Surrogate-model predictions

When a nearest-neighbor Ga_{C}–B_{C} pair in C in Fd-3m is calculated with surrogate DFT-HSE06 (remark: shallow levels aren't counted), the trap level Et − Ev (−1/−2) is 3.95 eV.

When a nearest-neighbor Na_{i}–Sr_{Hf} pair in o-HfO2 in Pca21 is calculated with estimated DFT-HSE06 (remark: shallow levels aren't counted), the trap level Et − Ev (−1/−3) is 5.79 eV.

We ran ML-DFT-HSE06 on a nearest-neighbor Sn_{C}–As_{C} pair in 4H-SiC and found that its E_bind for As_{C} (q = +1) + Sn_{C} (q = 0) -> (As_{C}–Sn_{C}) (q = +1) (positive = bound) is -0.35 eV.

We ran ML-estimated DFT-HSE06 on a nearest-neighbor H_{i}–Ag_{Ga} pair in wurtzite GaN and found that its E_bind for Ag_{Ga} (q = -2) + H_{i} (q = +1) -> (Ag_{Ga}–H_{i}) (q = -1) (positive = bound) is 2.08 eV.

We ran ML-DFT-HSE06 on a nearest-neighbor W_{Al}–Mo_{Al} pair in wurtzite AlN in P63mc (remark: shallow levels aren't counted) and found that its trap level Et − Ev (0/−1) is 4.47 eV.

When a nearest-neighbor Te_{O}–La_{Al} pair in α-Al2O3 in R-3c is calculated with ML-predicted DFT-HSE06 (remark: shallow levels aren't counted), the trap level Et − Ev (+4/+3) is 0.78 eV.

We ran estimated DFT-r2SCAN on vacancy-assisted diffusion of substitutional Ge on B sites in zincblende BN (2- charge state) and found that its migration barrier is 3.72 eV.

When a nearest-neighbor Cu_{i}–S_{Si} pair in diamond cubic Si is calculated with surrogate DFT-HSE06, the E_bind for S_{Si} (q = 0) + Cu_{i} (q = +1) -> (S_{Si}–Cu_{i}) (q = +1) (positive = bound) is 0.94 eV.

We ran estimated DFT-HSE06 on a nearest-neighbor Cu_{i}–Be_{Zr} pair in HfZrO4 in Pc (alloy in an ordered configuration) (remark: shallow levels aren't counted) and found that its trap level Et − Ev (−1/−3) is 5.25 eV.